Estimated by a model fitted to DFT

When one H atom in an interstitial position and a single Cu interstitial on neighbouring sites in C (Fd-3m) is calculated with ML-estimated HSE06, the binding energy (positive if they attract) (Fermi level at mid-gap) is 1.73 eV.